Estimated by a model fitted to DFT

compound  functional  remark  result
Re(0001) deposited on Li2SiO3(100)  surrogate r²SCAN+rVV10  this method failed a lab check: a work of adhesion's change between two substrates  interface separation energy 0.53 J/m^2
NbP(001) (I41md)/BaSe(100) (Fm-3m)  surrogate r²SCAN+rVV10  this method failed a lab check: work of separation  work of separation per unit area 1.4 J/m^2
Pnma Cr3C2(001) on Fm-3m Pd(110)  surrogate r²SCAN+rVV10  -  work of separation per unit area 4.42 J/m^2
Cr2AlC(0001) (P63/mmc)/BeO(0001)A (P63mc)  surrogate r²SCAN+rVV10  this method failed a lab check: work of separation  work of separation per unit area 2.49 J/m^2
Cr(111) (Im-3m)/TiIr3(111) (Pm-3m)  surrogate r²SCAN+rVV10  -  work of separation per unit area 4.51 J/m^2
CoB(001) (Pnma)/MoP2(010) (Cmc21)  surrogate r²SCAN+rVV10  -  work of separation per unit area 3.67 J/m^2
AuZn(110) (Pm-3m)/NdMg2(100) (Fd-3m)  surrogate r²SCAN+rVV10  -  work of separation per unit area 2.36 J/m^2
Ga(010) deposited on SrMoO3(110)  surrogate r²SCAN+rVV10  this method has passed no lab check, and failed one on pairs that react  interface separation energy 1.41 J/m^2
HfSi(210) (Pnma)/TmAu(100) (Pm-3m)  surrogate r²SCAN+rVV10  -  work of separation per unit area 2.73 J/m^2
Pnma CoB(110) on Immm Sr2PdO3(001)  surrogate r²SCAN+rVV10  this method failed a lab check: work of separation  work of separation per unit area 1.37 J/m^2
Cu(111) (Fm-3m)/TiRu(110) (Pm-3m)  surrogate r²SCAN+rVV10  -  work of separation per unit area 3.81 J/m^2
Pb(100) (Fm-3m)/Nb5N6(0001) (P63/mcm)  surrogate r²SCAN+rVV10  -  work of separation per unit area 1.62 J/m^2